| crystal | functional | remark | electron barrier from the first layer into the second [eV] |
|---|---|---|---|
| InAs/In₀.₄₃₇₅Al₀.₅₆₂₅As₀.₅₆₂₅Sb₀.₄₃₇₅ on InAs(001) | ML-HSE06+SOC | this method failed a lab check | 0.92 |
| In₀.₁₈₇₅Al₀.₁₂₅Ga₀.₆₈₇₅As₀.₆₂₅P₀.₃₇₅/ZnSTe (50% Te) on InP(110) | ML-HSE06+SOC | this method failed a lab check | 0.54 |
| CdS/Al₀.₆₂₅Ga₀.₃₇₅As₀.₅Sb₀.₅ on InP(001) | ML-HSE06+SOC | this method failed a lab check | 1.09 |
| GaAs/InAlAs (31.25% In) on In₀.₀₆₂₅Al₀.₃₇₅Ga₀.₅₆₂₅As(001) | ML-HSE06+SOC | this method failed a lab check | 0.30 |
| InP/Al₀.₅₆₂₅Ga₀.₄₃₇₅As₀.₃₁₂₅Sb₀.₆₈₇₅ on InAs(110) | ML-HSE06+SOC | this method failed a lab check | 0.84 |
| InAs/In0.4375Al0.5625Sb on ZnS0.4Te0.6(110) | ML-HSE06+SOC | this method failed a lab check | 0.73 |
| MgTe/In0.5625Ga0.4375As on Zn0.5Mg0.5Te(110) | ML-HSE06+SOC | this method failed a lab check | -1.58 |
| Al0.25Ga0.75Sb/AlAs0.625Sb0.375 on InSb(110) | ML-HSE06+SOC | this method failed a lab check | -0.02 |
| ZnCdSe (18.75% Zn)/AlGaAs (68.75% Al) on GaAs(001) | ML-HSE06+SOC | this method failed a lab check | 0.96 |
| Hg₀.₃₇₅Cd₀.₁₂₅Mg₀.₅Te/CdSe on CdTe(110) | ML-HSE06+SOC | this method failed a lab check | -0.80 |
| GaN/In0.125Al0.5Ga0.375N on In0.125Ga0.875N(0001) | ML-HSE06+SOC | this method failed a lab check | 0.22 |
| GaAsP (56.25% P)/InGaAs (25% In) on GaAs(001) | ML-HSE06+SOC | this method failed a lab check | -0.50 |
| Si0.75Ge0.25/Ge0.875Sn0.125 on Si0.125Ge0.875(110) | ML-HSE06+SOC | this method failed a lab check | 0.09 |
| InGaAs (37.5% In)/In₀.₈₇₅Ga₀.₁₂₅As₀.₅P₀.₅ on In₀.₅₆₂₅Al₀.₄₃₇₅As(001) | ML-HSE06+SOC | this method failed a lab check | 0.09 |
| Ge/ZnSSe (56.25% Se) on Si₀.₈₄₃₇₅Ge₀.₁₅₆₂₅(110) | ML-HSE06+SOC | this method failed a lab check | 0.13 |
| In₀.₇₅Al₀.₂₅As₀.₈₁₂₅P₀.₁₈₇₅/In₀.₃₁₂₅Ga₀.₆₈₇₅As₀.₉₃₇₅Sb₀.₀₆₂₅ on In₀.₆₂₅Al₀.₃₇₅As(001) | ML-HSE06+SOC | this method failed a lab check | -0.27 |